Machine-learning estimates, not calculations

When S on N's site next to interstitial Fe in wurtzite GaN is calculated with surrogate HSE06, the energy lowering upon pairing, S_N(+1) + Fe_i(+1) → S_N–Fe_i(+2) is -0.7 eV.